According to ML-HSE06+SOC, Al0.6875Ga0.3125As0.375P0.625/GaAs0.5P0.5 on GaAs0.5Sb0.5(001) (remark: this method failed a lab check) has a conduction band lineup (second layer measured from the first layer) of 0.05 eV. According to ML-HSE06+SOC, the Zn0.6875Mg0.3125S0.125Se0.875/MgSSe (Se content 6.25%) heterojunction (substrate: ZnSe(001)) (remark: this method failed a lab check) has a conduction band lineup (second layer measured from the first layer) of 0.47 eV. At the ML-HSE06+SOC level, the AlGaSb (Al content 18.75%)/AlGaSb (Al content 75%) heterojunction (substrate: GaSb(001)) (remark: this method failed a lab check) shows a conduction band lineup (second layer measured from the first layer) of 0.31 eV. At the ML-HSE06+SOC level, In0.3125Al0.6875N/In0.1875Al0.8125N on Al0.0625Ga0.9375N(0001) (remark: this method failed a lab check) shows a conduction band lineup (second layer measured from the first layer) of 0.55 eV. At the ML-HSE06+SOC level, the ZnMgSe (Zn content 12.5%)/InGaAs (In content 43.75%) heterojunction (substrate: GaAs(001)) (remark: this method failed a lab check) shows a conduction band lineup (second layer measured from the first layer) of -0.71 eV. At the ML-HSE06+SOC level, Al0.1875Ga0.8125As/In0.6875Al0.3125As0.1875P0.8125 on InP(110) (remark: this method failed a lab check) shows a conduction band lineup (second layer measured from the first layer) of 0.34 eV. At the ML-HSE06+SOC level, the AlGaN (Al content 43.75%)/GaSb heterojunction (substrate: AlN(0001)) (remark: this method failed a lab check) shows a conduction band lineup (second layer measured from the first layer) of -0.57 eV. At the ML-HSE06+SOC level, the Hg0.375Zn0.625S0.3125Te0.6875/InPSb (Sb content 25%) heterojunction (substrate: GaSb(110)) (remark: this method failed a lab check) shows a conduction band lineup (second layer measured from the first layer) of -0.16 eV. According to ML-HSE06+SOC, the In0.8125Al0.1875As0.5625P0.4375/AlGaAs (Al content 68.75%) heterojunction (substrate: AlAs(110)) (remark: this method failed a lab check) has a conduction band lineup (second layer measured from the first layer) of 0.44 eV. At the ML-HSE06+SOC level, AlAs0.375P0.625/GaAs0.625P0.375 on Al0.1875Ga0.8125As0.125P0.875(001) (remark: this method failed a lab check) shows a conduction band lineup (second layer measured from the first layer) of 0.59 eV. At the ML-HSE06+SOC level, AlAs0.3125P0.6875/In0.0625Al0.8125Ga0.125P on AlAs0.25P0.75(110) (remark: this method failed a lab check) shows a conduction band lineup (second layer measured from the first layer) of 0.07 eV. According to ML-HSE06+SOC, the MgZnO (Mg content 18.75%)/AlGaN (Al content 6.25%) heterojunction (substrate: Al0.0625Ga0.9375N(0001)) (remark: this method failed a lab check) has a conduction band lineup (second layer measured from the first layer) of 0.17 eV. At the ML-HSE06+SOC level, the AlGaAs (Al content 18.75%)/InAsP (P content 81.25%) heterojunction (substrate: InP(110)) (remark: this method failed a lab check) shows a conduction band lineup (second layer measured from the first layer) of 0.05 eV. According to ML-HSE06+SOC, the AlAsSb (Sb content 87.5%)/AlGaSb (Al content 93.75%) heterojunction (substrate: InAs(001)) (remark: this method failed a lab check) has a conduction band lineup (second layer measured from the first layer) of 0.02 eV. At the ML-HSE06+SOC level, the SiGe (Ge content 46.875%)/SiGe (Ge content 37.5%) heterojunction (substrate: Si0.875Ge0.125(001)) (remark: this method failed a lab check) shows a conduction band lineup (second layer measured from the first layer) of -0.03 eV. At the ML-HSE06+SOC level, the InGaP (In content 37.5%)/ZnSSe (Se content 75%) heterojunction (substrate: GaAs(001)) (remark: this method failed a lab check) shows a conduction band lineup (second layer measured from the first layer) of -0.07 eV. According to ML-HSE06+SOC, the InAlSb (In content 68.75%)/AlSb heterojunction (substrate: AlSb(001)) (remark: this method failed a lab check) has a conduction band lineup (second layer measured from the first layer) of 0.33 eV. At the ML-HSE06+SOC level, In0.25Ga0.75As0.3125Sb0.6875/GaSb on GaSb(001) (remark: this method failed a lab check) shows a conduction band lineup (second layer measured from the first layer) of 0.40 eV. According to ML-HSE06+SOC, InP/Al0.25Ga0.75As on GaAs(001) (remark: this method failed a lab check) has a conduction band lineup (second layer measured from the first layer) of 0.34 eV. At the ML-HSE06+SOC level, the Al0.625Ga0.375As0.6875P0.3125/In0.1875Al0.8125As0.4375P0.5625 heterojunction (substrate: GaAs(001)) (remark: this method failed a lab check) shows a conduction band lineup (second layer measured from the first layer) of -0.14 eV. According to ML-HSE06+SOC, the In0.8125Al0.1875As0.5P0.5/Hg0.375Zn0.125Cd0.5S0.5Se0.5 heterojunction (substrate: GaSb(001)) (remark: this method failed a lab check) has a conduction band lineup (second layer measured from the first layer) of -0.46 eV. At the ML-HSE06+SOC level, the InGaAs (In content 56.25%)/InAlSb (In content 43.75%) heterojunction (substrate: GaSb(110)) (remark: this method failed a lab check) shows a conduction band lineup (second layer measured from the first layer) of 1.35 eV. According to ML-HSE06+SOC, the Zn0.625Cd0.375Se0.3125Te0.6875/InGaAs (In content 75%) heterojunction (substrate: InAs(001)) (remark: this method failed a lab check) has a conduction band lineup (second layer measured from the first layer) of -0.96 eV. According to ML-HSE06+SOC, the ZnSeTe (Te content 62.5%)/CdMgTe (Cd content 37.5%) heterojunction (substrate: InP(001)) (remark: this method failed a lab check) has a conduction band lineup (second layer measured from the first layer) of 0.07 eV.